Estimates, from a fitted model

Table. ML-estimated volume per atom [Å³ per atom].
RbK₂Si₁₇ (rubidium potassium silicide): 21
HgInF$_{6}$: 14.7
O$_{7}$H$_{4}$CdI$_{2}$S$_{3}$: 16.3
Rb$_{6}$H$_{6}$S$_{6}$N$_{2}$O$_{23}$: 14.5
tetragonal Er$_{2}$SnCd$_{2}$ (P4$_{2}$/mnm): 24
Y5Ga2Bi6: 30
GaMo$_{2}$Bi$_{3}$TeO$_{14}$: 14.0
Y3Si6N11: 11.8
Sr$_{3}$Mn$_{2}$NbCo$_{3}$O$_{14}$: 12.0
CaFe$_{2}$O$_{6}$: 11.5
Nd$_{8}$Cd$_{4}$Br$_{7}$: 29
Cu$_{5}$(BO$_{3}$)$_{3}$F: 10.4
Mn$_{2.1}$Cr$_{0.9}$CuN$_{0.95}$: 11.8
Sm2CoSi2: 19.9
CsC$_{2}$: 28
LiPr2Si2Ge4: 20